These calculated values have been blurred a little, so none is exact

Task: estimate the approximate HSE06 result for a nearest-neighbor pair of a carbon atom occupying a gallium site and arsenic in place of one nitrogen atom in wurtzite GaN (remark: As_N–C_Ga(+1) can rearrange into a lower defect; As_N–C_Ga can rearrange into a lower defect).
Answer: binding energy (positive if they attract) (As_N(0) + C_Ga(+1) → As_N–C_Ga(+1)) 1.74 eV

Task: estimate the approximate HSE06 result for As on B's site next to a vacancy of B in c-BAs.
Answer: charge-conserving binding energy for As_B(+1) + v_B(-2) → As_B–v_B(-1) 2.65 eV

Q: What does approximate HSE06 give for Hf substituting for Al and the Hf_Al substitutional defect side by side in θ-Al2O3 (C2/m) (remark: the host may rearrange around Hf_Al–Hf_Al(-1))?
A: The thermodynamic charge transition level (0/-1) from the valence band is 5.09 eV.

Task: estimate the approximate HSE06 result for N occupying one C site as a nearest neighbour of a vacant C site in 3C-SiC.
Answer: defect-pair binding energy for N_C(+1) + v_C(0) + 2 e⁻ → N_C–v_C(-1) 0.49 eV

Q: What does approximate HSE06 give for Si on Y's site next to Zr on Y's site in bixbyite Y2O3?
A: The +2/0 ionization level above the VBM is 4.05 eV.

Q: What does approximate HSE06 give for interstitial H next to a N_i interstitial in monoclinic HfO2 (remark: H_i–N_i can rearrange into a lower defect; N_i can rearrange into a lower defect)?
A: The energy gain upon H_i(+1) + N_i(+3) → H_i–N_i(+4) is 0.12 eV.

Task: estimate the approximate HSE06 result for the Zn_Ga-V_Ga pair in zinc-blende GaSb (F-43m) (remark: the host may rearrange around Zn_Ga–v_Ga(0)).
Answer: binding energy (positive if they attract) (between neutral defects) 0.92 eV

Task: estimate the approximate HSE06 result for the +2 state of the Be interstitial in zinc-blende ZnTe.
Answer: migration energy (in all three dimensions) 1.01 eV

Q: What does approximate HSE06 give for a nearest-neighbor pair of interstitial F and Hf in place of one Si atom in α-quartz SiO2 (remark: Hf_Si–F_i(+1) can rearrange into a lower defect; Hf_Si–F_i can rearrange into a lower defect; the host may rearrange around Hf_Si–F_i(+1); F_i(+1) can rearrange into a lower defect; F_i can rearrange into a lower defect)?
A: The binding energy (positive if they attract) (Hf_Si(0) + F_i(+1) → Hf_Si–F_i(+1)) is 0.48 eV.

Task: estimate the approximate HSE06 result for the +1 state of mobile interstitial Hf in GaAs (zinc-blende, unpaired electrons: 3) (remark: The search reached its limit of time before it had tried every likely hop, so a lower path is likelier than usual; If the spin changes on the way, to 1 unpaired electrons, the barrier in r2SCAN could be as low as 0.88 eV).
Answer: diffusion barrier (in all three dimensions) 1.54 eV

Task: estimate the approximate HSE06 result for the Al_Si-V_N complex in β-Si3N4.
Answer: -1/-2 charge-state transition energy above the VBM 3.59 eV

Q: What does approximate r2SCAN give for the +1 state of the Co interstitial in CaF2 (Fm-3m) (fluorite-type, unpaired electrons: 2)?
A: The diffusion barrier (in all three dimensions) is 1.97 eV.